Predictions of a model fitted to DFT for possibly hypothetical materials:

ML-r²SCAN run on amorphous Sn62Zn23Mg15 oxide (remark: a learned potential made the glass) finished: ε(0) = 14
ML-r²SCAN run on SnO₂-Al₂O₃-TiO₂-SrO glass (molar ratio 52.3:13.6:18.2:15.9) (remark: a learned potential made the glass) finished: ε(0) = 14
ML-r²SCAN run on ZrO₂-Nb₂O₅-Bi₂O₃ glass (molar ratio 67.5:22.5:9.9) (remark: a learned potential made the glass) finished: ε(0) = 24
ML-r²SCAN run on ZnO-In₂O₃-SnO₂ glass (22.1 mol% SnO₂ and 16.3 mol% In₂O₃, balance ZnO) (remark: a learned potential made the glass) finished: ε(0) = 15